Values estimated by a neural network for known or invented materials (not calculations):

O6 Sm2 W1 (#15) | ML-r2SCAN meta-GGA | C13 97 GPa